Machine-learning estimates, not calculations

Calculations on P21/m PbTi3O7(100) on Pnma GeSe(001) with ML-r2SCAN+rVV10 yield a W_sep of 0.62 J m-2.
With ML-r2SCAN+rVV10, we obtain for a film of Pd20Te7 (01-12) [R-3] on InGaP2 (100) [P-4m2] [zincblende (110)] (remark: this method failed a lab check: work of separation) a W_sep of 1.77 J m-2.
With ML-r2SCAN+rVV10, we obtain for a film of TiN (100) [Fm-3m] on Nb4N5 (100) [I4/m] a W_sep of 1.71 J m-2.
Calculations on a film of VB (001) [Cmcm] on Nb2C (100) [Pnma] with ML-r2SCAN+rVV10 yield a W_sep of 3.91 J m-2.
With ML-r2SCAN+rVV10, we obtain for Pmn21 Cu2CdSiSe4(010) on P-62m SrAs(10-10) a W_sep of 0.92 J m-2.
With ML-r2SCAN+rVV10, we obtain for a film of PdTe (10-10) [P63/mmc] on LaPd3 (100) [Pm-3m] a W_sep of 1.98 J m-2.
With ML-r2SCAN+rVV10, we obtain for a film of Mo (111) [Im-3m] on NiAl (111) [Pm-3m] a W_sep of 3.96 J m-2.
With ML-r2SCAN+rVV10, we obtain for a film of TmAu (110) [Pm-3m] on ZnGa2O4 (110) [Fd-3m] (remark: this method failed a lab check: work of separation) a W_sep of 2.54 J m-2.
Calculations on AgMg (110) on top of β-NaFeO2-structured LiGaO2 (100) with ML-r2SCAN+rVV10 (remark: this method failed a lab check: a work of adhesion's change between two substrates) yield a W_sep of 1.73 J m-2.
Calculations on a film of LaCuO3 (11-20) [R-3c] on Si3N4 (10-10) [P31c] with ML-r2SCAN+rVV10 (remark: this method failed a lab check: work of separation) yield a W_sep of 3.97 J m-2.
Calculations on a film of Pd3S (110) [Cmcm] on CuSe2 (010) [Pnnm] with ML-r2SCAN+rVV10 yield a W_sep of 1.57 J m-2.
Calculations on I41/amd Sn(100) on C2/m CuAl(001) with ML-r2SCAN+rVV10 yield a W_sep of 1.95 J m-2.